Estimates for ideal, clean interfaces

| Formula | Theory | Remark | Result |
|---|---|---|---|
| cubic MgCu2(111) grown on trigonal MgBr2(0001) | ML-r2SCAN+rVV10 | this method failed a lab check: work of separation | ideal work of separation (W_sep) 0.29 J/m^2 |
| tetragonal In(001) grown on orthorhombic HfSi2(010) | ML-r2SCAN+rVV10 | - | ideal work of separation (W_sep) 2.1 J/m^2 |
| cubic VTc(110) grown on rhombohedral B6P(10-11) | ML-r2SCAN+rVV10 | this method failed a lab check: work of separation | ideal work of separation (W_sep) 5.16 J/m^2 |
| monoclinic BiVO4(010) grown on cubic LaN(100) | ML-r2SCAN+rVV10 | - | ideal work of separation (W_sep) 1.39 J/m^2 |
| cubic Nb3Sn(111) grown on cubic Cs2SnCl6(111) | ML-r2SCAN+rVV10 | this method failed a lab check: work of separation | ideal work of separation (W_sep) 1.63 J/m^2 |
| hexagonal MoN(10-11) grown on hexagonal CaP(10-10) | ML-r2SCAN+rVV10 | this method failed a lab check: work of separation | ideal work of separation (W_sep) 2.6 J/m^2 |
| trigonal HfSe2(0001) grown on monoclinic BiO2(111) | ML-r2SCAN+rVV10 | - | ideal work of separation (W_sep) 0.58 J/m^2 |
| hexagonal Lu(0001) grown on cubic BaF2(110) | ML-r2SCAN+rVV10 | this method failed a lab check: work of separation | ideal work of separation (W_sep) 0.95 J/m^2 |
| orthorhombic YGe(001) grown on hexagonal K3Sb(0001) | ML-r2SCAN+rVV10 | this method failed a lab check: work of separation | ideal work of separation (W_sep) 0.73 J/m^2 |
| orthorhombic NiB(111) grown on hexagonal AuSn(0001) | ML-r2SCAN+rVV10 | - | ideal work of separation (W_sep) 2.11 J/m^2 |
| tetragonal TaO2(101) grown on cubic SrTl(111) | ML-r2SCAN+rVV10 | - | ideal work of separation (W_sep) 1.51 J/m^2 |
| rhombohedral Ni3Se2(10-11) grown on cubic PtAl(100) | ML-r2SCAN+rVV10 | - | ideal work of separation (W_sep) 1.49 J/m^2 |
| cubic NdHg(111) grown on orthorhombic Sr2Ge(100) | ML-r2SCAN+rVV10 | this method failed a lab check: work of separation | ideal work of separation (W_sep) 1.33 J/m^2 |
| Pm-3m Fe4N(111) on Pm-3m HfIr3(111) | ML-r2SCAN+rVV10 | - | ideal work of separation (W_sep) 5.32 J/m^2 |
| trigonal PtS2(0001) grown on rhombohedral ZnPdF6(0001) | ML-r2SCAN+rVV10 | - | ideal work of separation (W_sep) 0.31 J/m^2 |
| cubic VN(100) grown on tetragonal Ti2N(110) | ML-r2SCAN+rVV10 | - | ideal work of separation (W_sep) 4.02 J/m^2 |
| cubic ScB12(110) grown on cubic Au(100) | ML-r2SCAN+rVV10 | - | ideal work of separation (W_sep) 2.87 J/m^2 |
| hexagonal SrPd5(10-10) grown on tetragonal ZnGa2Se4(100) | ML-r2SCAN+rVV10 | this method failed a lab check: work of separation | ideal work of separation (W_sep) 1.18 J/m^2 |
| orthorhombic YGe3(010) grown on cubic SrPd2(100) | ML-r2SCAN+rVV10 | - | ideal work of separation (W_sep) 2.92 J/m^2 |
| cubic Cu(111) grown on tetragonal Hf2Ge(101) | ML-r2SCAN+rVV10 | - | ideal work of separation (W_sep) 3.2 J/m^2 |
| tetragonal Ti3Ge(110) grown on cubic Mo3Ga(100) | ML-r2SCAN+rVV10 | - | ideal work of separation (W_sep) 4.32 J/m^2 |
| cubic Cr(110) grown on cubic Cs2ZrCl6(110) | ML-r2SCAN+rVV10 | this method failed a lab check: work of separation | ideal work of separation (W_sep) 0.76 J/m^2 |
| Pnma GeS(100) on Fm-3m RbH(110) | ML-r2SCAN+rVV10 | - | ideal work of separation (W_sep) 0.52 J/m^2 |
| Fd-3m Si(110) on I41/a CaMoO4(001) | ML-r2SCAN+rVV10 | - | ideal work of separation (W_sep) 0.99 J/m^2 |
| tetragonal CoPt(001) grown on orthorhombic SrNbO3(010) | ML-r2SCAN+rVV10 | - | ideal work of separation (W_sep) 2.98 J/m^2 |
| Pm-3m ScAl3(111) on F-43m GaAs(110) | ML-r2SCAN+rVV10 | this method failed a lab check: work of separation | ideal work of separation (W_sep) 1.43 J/m^2 |
| hexagonal Ti2AlN(0001) grown on hexagonal Zr5Si3(0001) | ML-r2SCAN+rVV10 | - | ideal work of separation (W_sep) 4.23 J/m^2 |
| P-3m1 SiTe2(10-10) on Pm-3m SrTiO3(110) | ML-r2SCAN+rVV10 | this method failed a lab check: work of separation | ideal work of separation (W_sep) 0.26 J/m^2 |
| hexagonal LiPd(10-10) grown on orthorhombic YScO3(100) | ML-r2SCAN+rVV10 | this method failed a lab check: work of separation | ideal work of separation (W_sep) 1.58 J/m^2 |
| K(110) bonded to ζ-Fe2N-structured W2C(101) | ML-r2SCAN+rVV10 | this method has passed no lab check, and failed one on pairs that react | separation work 1.04 J/m^2 |
| AgMg(110) bonded to wurtzite-structured ZnO(11−20) | ML-r2SCAN+rVV10 | this method failed a lab check: a work of adhesion's change between two substrates | separation work 1.69 J/m^2 |
| rhombohedral AlF3(10-11) grown on hexagonal Na3P(10-10) | ML-r2SCAN+rVV10 | - | ideal work of separation (W_sep) 1.15 J/m^2 |